Estimates from a network trained on simulations for materials that may not exist.

With ML-HSE06, we obtain for Mg2MnO3 [Cmc2_1, No. 36] a predicted band gap of 3.19 eV. With ML-r²SCAN with HSE06 band edges, we obtain for AlSb(001) contacted by Sn4As3 (remark: this method failed a lab check) an n-type Schottky barrier of 0.92 eV. With ML-r²SCAN+rVV10 with HSE06 band edges, we obtain for cubic Al(111) on orthorhombic Ag2BaSnS4(010) (remark: this method failed a lab check) an n-type Schottky barrier of 0.87 eV. With ML-r²SCAN+rVV10, we obtain for Cs5BiHfO3 [P2_1/m, No. 11] a modulus of rigidity of 7.0 GPa. With ML-HSE06, we obtain for ZnPuO3(10-17) surface [R-3, No. 148] (from the bulk band edges) an ionization potential of 6.41 eV. With ML-r²SCAN+rVV10, we obtain for Ia-3 La2O3(110) on Fm-3m RbCl(110) (remark: this method failed a lab check) an interfacial work of separation of 0.57 J/m2. Calculations on amorphous Al81Ti19 oxide with ML-r²SCAN+rVV10 (remark: a learned potential made the glass) yield an E_form of -3.25 eV atom⁻¹. Calculations on the Sr0.5Pb0.5Hf0.75Sn0.25O3/Ba0.5Pb0.5ZrO3 heterojunction, strained to SrSnO3 (001) with an ML model of a dielectric-dependent hybrid + spin-orbit coupling (remark: this method failed a lab check) yield a valence band offset (first layer relative to the second layer) of 0.11 eV. Calculations on Th7TiN8H8 [P-6m2, No. 187] with ML-r2SCAN yield a predicted band gap of 1.18 eV. Calculations on the β-AlGaO3/β-Al0.75Ga1.25O3 heterojunction, strained to β-Al0.25Ga1.75O3 (−201) with an ML model of a dielectric-dependent hybrid + spin-orbit coupling (remark: this method failed a lab check) yield a conduction band offset (second layer relative to the first layer) of -0.26 eV. Calculations on K6Mo2O9(01-11) surface [P-3m1, No. 164] (from the bulk band edges) with ML-r2SCAN yield an ionization potential of 4.11 eV. Calculations on AlTi2GeTe2 [P-4m2] with ML-r2SCAN yield a bulk modulus of 68 GPa. With an ML model of a dielectric-dependent hybrid + spin-orbit coupling, we obtain for the Ba0.5Sr0.5TiO3/KTa0.5Sb0.5O3 heterojunction, strained to BaTiO3 (001) (remark: this method failed a lab check) a valence band offset (first layer relative to the second layer) of 0.76 eV. Calculations on Sc2CoRu(211) surface [Fm-3m, No. 225] with ML-r2SCAN yield a surface energy per unit area of 2.07 J/m2. Calculations on Th3As2F6 [P-62m, No. 189] with ML-r2SCAN yield a r2SCAN electronic dielectric constant of 6.92. Calculations on Nb2SiTe2 [I4/mmm] with ML-r2SCAN yield a bulk modulus of 37.9 GPa. With ML-HSE06, we obtain for Rb2BiNpO6 [Fm-3m, No. 225] a predicted band gap of 2.23 eV. Calculations on CdSe(0001) contacted by AuAl2 with ML-r2SCAN yield an interfacial energy γ of 0.43 J/m2. With ML-r²SCAN+rVV10, we obtain for PrSb3S6(10-1) surface [P2_1/m, No. 11] (from the bulk band edges) (remark: 4f levels left out) an ionization potential of 5.28 eV. Calculations on β-Ga2O3(100) contacted by ScAu with ML-r²SCAN with HSE06 band edges (remark: this method failed a lab check) yield an n-type Schottky barrier of 0.04 eV. With ML-r²SCAN+rVV10, we obtain for H2Ti4O9 [P-3c1, No. 165] a modulus of rigidity of 60 GPa. With ML-r2SCAN, we obtain for CeBi3Sb3NO12 [C2, No. 5] a formation energy from the elements of -1.60 eV atom⁻¹. With ML-r²SCAN with HSE06 band edges, we obtain for Si(111) contacted by VPd3, with segregated Zr (remark: this method failed a lab check) an n-type Schottky barrier of 0.53 eV. Calculations on TlGaPdSe8 [Pbca, No. 61] with ML-r²SCAN+rVV10 yield an effective mass of holes of 1.71 m0.